Surrogate-model predictions

SnO₂(110) covered by Co₂MnAl(110); surrogate r2SCAN+rVV10 (remark: this method failed a lab check: work of separation); work of separation (WoS) 2.05 J m⁻²
Ca₄As₂O(101) covered by KErTe₂(0001); surrogate r2SCAN+rVV10; work of separation (WoS) 0.85 J m⁻²
Pm-3m NbIr3(111) on P63/mmc Nb4AlC3(0001); surrogate r2SCAN+rVV10; work of separation (WoS) 5.46 J m⁻²
Pm-3m AuZn(100) on R-3m CaGa2As2(11-20); surrogate r2SCAN+rVV10 (remark: this method failed a lab check: work of separation); work of separation (WoS) 1.63 J m⁻²
Fm-3m InTe(111) on I4/mmm VNi3(101); surrogate r2SCAN+rVV10; work of separation (WoS) 2.7 J m⁻²
Nb₃B₂(100) covered by PrCd(110); surrogate r2SCAN+rVV10; work of separation (WoS) 2.97 J m⁻²
Cu(111) covered by FePt(001); surrogate r2SCAN+rVV10; work of separation (WoS) 3.79 J m⁻²
Pm-3m NdB6(111) on P63/mmc Pt2Si3(0001); surrogate r2SCAN+rVV10; work of separation (WoS) 2.01 J m⁻²
CaIn₂P₂(101̄0) covered by AcOCl(001); surrogate r2SCAN+rVV10; work of separation (WoS) 0.2 J m⁻²
Al(111) bonded to MgF₂(101) (rutile type); surrogate r2SCAN+rVV10 (remark: this method failed a lab check: a work of adhesion's change between two substrates); interfacial cleavage energy 0.33 J m⁻²
BeO₂H₂(001) covered by MgF₂(100); surrogate r2SCAN+rVV10; work of separation (WoS) 1.06 J m⁻²
CaPdF₆(011̄2) covered by ThRh₃(111); surrogate r2SCAN+rVV10 (remark: this method failed a lab check: work of separation); work of separation (WoS) 3.69 J m⁻²
Cd₂GeAs₄(100) covered by Nb₃Te(111); surrogate r2SCAN+rVV10 (remark: this method failed a lab check: work of separation); work of separation (WoS) 2.82 J m⁻²
AgBr(111) covered by Y₂C₃(110); surrogate r2SCAN+rVV10 (remark: this method failed a lab check: work of separation); work of separation (WoS) 2.12 J m⁻²
LaOF(001) covered by BaWO₄(001); surrogate r2SCAN+rVV10; work of separation (WoS) 1.48 J m⁻²
PbTe(100) covered by MgAl₂Se₄(0001); surrogate r2SCAN+rVV10; work of separation (WoS) 0.26 J m⁻²
ScNi₂(100) covered by LuMg(100); surrogate r2SCAN+rVV10; work of separation (WoS) 3.29 J m⁻²
LaZn(110) covered by SrAg₅(101̄0); surrogate r2SCAN+rVV10; work of separation (WoS) 1.85 J m⁻²
Cu₃Au(111) bonded to WO₂(111) (tugarinovite type); surrogate r2SCAN+rVV10 (remark: this method has passed no lab check, and failed one on pairs that react); interfacial cleavage energy 1.83 J m⁻²
Ag₃Sn(001) covered by YbSi₂(101̄1); surrogate r2SCAN+rVV10; work of separation (WoS) 1.36 J m⁻²
Y(0001) bonded to Zr-terminated Zr₂SnC(0001) (211 MAX type); surrogate r2SCAN+rVV10 (remark: this method has passed no lab check, and failed one on pairs that react); interfacial cleavage energy 2.67 J m⁻²
PrN(100) covered by Rh(100); surrogate r2SCAN+rVV10 (remark: this method failed a lab check: work of separation); work of separation (WoS) 3.03 J m⁻²
P63/mmc Mg(0001) on I4/mcm W2B(101); surrogate r2SCAN+rVV10; work of separation (WoS) 2.83 J m⁻²
Pb(001) bonded to HfN(001) (rock salt type); surrogate r2SCAN+rVV10 (remark: this method has passed no lab check, and failed one on pairs that react); interfacial cleavage energy 1.37 J m⁻²